interface of In₀.₄₃₇₅Ga₀.₅₆₂₅As₀.₀₆₂₅P₀.₉₃₇₅ with AlAs on a (001) GaAs substrate by ML-HSE06+SOC (remark: this method failed a lab check) => conduction band lineup (AlAs measured from In₀.₄₃₇₅Ga₀.₅₆₂₅As₀.₀₆₂₅P₀.₉₃₇₅) -0.04 eV
interface of InAs with Ga₀.₀₆₂₅Al₀.₉₃₇₅Sb on a (001) Al₀.₁₂₅Ga₀.₈₇₅Sb substrate by ML-HSE06+SOC (remark: this method failed a lab check) => conduction band lineup (Al₀.₉₃₇₅Ga₀.₀₆₂₅Sb measured from InAs) 1.42 eV
interface of In₀.₈₇₅Al₀.₀₆₂₅Ga₀.₀₆₂₅Sb with In₀.₆₈₇₅Al₀.₃₁₂₅P₀.₁₈₇₅Sb₀.₈₁₂₅ on a (001) In₀.₆₂₅Al₀.₃₇₅Sb substrate by ML-HSE06+SOC (remark: this method failed a lab check) => conduction band lineup (In₀.₆₈₇₅Al₀.₃₁₂₅P₀.₁₈₇₅Sb₀.₈₁₂₅ measured from In₀.₈₇₅Al₀.₀₆₂₅Ga₀.₀₆₂₅Sb) 0.13 eV
In0.0625Al0.625Ga0.3125N/Mg0.1875Cd0.1875Zn0.625O on GaN(0001) by ML-HSE06+SOC (remark: this method failed a lab check) => conduction band lineup (Mg₀.₁₈₇₅Cd₀.₁₈₇₅Zn₀.₆₂₅O measured from In₀.₀₆₂₅Al₀.₆₂₅Ga₀.₃₁₂₅N) -1.11 eV
interface of Mg₀.₇₅Zn₀.₂₅S with AlAs on a (110) Al₀.₁₈₇₅Ga₀.₈₁₂₅P substrate by ML-HSE06+SOC (remark: this method failed a lab check) => conduction band lineup (AlAs measured from Zn₀.₂₅Mg₀.₇₅S) -0.38 eV
In0.8125Ga0.1875As0.375P0.625/InP on GaAs0.55P0.45(110) by ML-HSE06+SOC (remark: this method failed a lab check) => conduction band lineup (InP measured from In₀.₈₁₂₅Ga₀.₁₈₇₅As₀.₃₇₅P₀.₆₂₅) 0.05 eV
In0.25Al0.75P/In0.125Ga0.875As0.4375Sb0.5625 on GaAs0.0625P0.9375(001) by ML-HSE06+SOC (remark: this method failed a lab check) => conduction band lineup (In₀.₁₂₅Ga₀.₈₇₅As₀.₄₃₇₅Sb₀.₅₆₂₅ measured from In₀.₂₅Al₀.₇₅P) 0.11 eV
AlAs/In0.125Al0.5625Ga0.3125As0.625P0.375 on GaAs(110) by ML-HSE06+SOC (remark: this method failed a lab check) => conduction band lineup (In₀.₁₂₅Al₀.₅₆₂₅Ga₀.₃₁₂₅As₀.₆₂₅P₀.₃₇₅ measured from AlAs) 0.13 eV
interface of Al₀.₀₆₂₅In₀.₉₃₇₅P₀.₁₂₅Sb₀.₈₇₅ with Ga₀.₃₁₂₅Al₀.₆₈₇₅Sb on a (110) In₀.₁₂₅Al₀.₈₇₅Sb substrate by ML-HSE06+SOC (remark: this method failed a lab check) => conduction band lineup (Al₀.₆₈₇₅Ga₀.₃₁₂₅Sb measured from Al₀.₀₆₂₅In₀.₉₃₇₅P₀.₁₂₅Sb₀.₈₇₅) 0.64 eV
interface of Ga₀.₉₃₇₅Al₀.₀₆₂₅As with Al₀.₆₈₇₅In₀.₃₁₂₅As on a (001) InP substrate by ML-HSE06+SOC (remark: this method failed a lab check) => conduction band lineup (In₀.₃₁₂₅Al₀.₆₈₇₅As measured from Al₀.₀₆₂₅Ga₀.₉₃₇₅As) 0.52 eV
In0.9375Ga0.0625As/In0.125Al0.875Sb on In0.0625Al0.9375Sb(110) by ML-HSE06+SOC (remark: this method failed a lab check) => conduction band lineup (In₀.₁₂₅Al₀.₈₇₅Sb measured from In₀.₉₃₇₅Ga₀.₀₆₂₅As) 1.61 eV
In0.5625Ga0.4375As0.3125P0.6875/AlAs on GaAs(001) by ML-HSE06+SOC (remark: this method failed a lab check) => conduction band lineup (AlAs measured from In₀.₅₆₂₅Ga₀.₄₃₇₅As₀.₃₁₂₅P₀.₆₈₇₅) 0.18 eV
interface of Ga₀.₇₅In₀.₂₅Sb with In₀.₅₆₂₅Al₀.₁₂₅Ga₀.₃₁₂₅As₀.₅Sb₀.₅ on a (110) In₀.₅₆₂₅Ga₀.₄₃₇₅As substrate by ML-HSE06+SOC (remark: this method failed a lab check) => conduction band lineup (In₀.₅₆₂₅Al₀.₁₂₅Ga₀.₃₁₂₅As₀.₅Sb₀.₅ measured from In₀.₂₅Ga₀.₇₅Sb) -0.12 eV
Zn0.25Mg0.75S/Si0.78125Ge0.21875 on Si0.25Ge0.75(001) by ML-HSE06+SOC (remark: this method failed a lab check) => conduction band lineup (Si₀.₇₈₁₂₅Ge₀.₂₁₈₇₅ measured from Zn₀.₂₅Mg₀.₇₅S) -0.64 eV
interface of Si₀.₅₉₃₇₅Ge₀.₂₈₁₂₅Sn₀.₁₂₅ with Ge₀.₁₂₅Si₀.₈₇₅ on a (001) Si₀.₅Ge₀.₅ substrate by ML-HSE06+SOC (remark: this method failed a lab check) => conduction band lineup (Si₀.₈₇₅Ge₀.₁₂₅ measured from Si₀.₅₉₃₇₅Ge₀.₂₈₁₂₅Sn₀.₁₂₅) -0.29 eV
interface of GaSb with Al₀.₂₅Ga₀.₇₅As₀.₀₆₂₅Sb₀.₉₃₇₅ on a (001) Al₀.₉₃₇₅Ga₀.₀₆₂₅Sb substrate by ML-HSE06+SOC (remark: this method failed a lab check) => conduction band lineup (Al₀.₂₅Ga₀.₇₅As₀.₀₆₂₅Sb₀.₉₃₇₅ measured from GaSb) 0.13 eV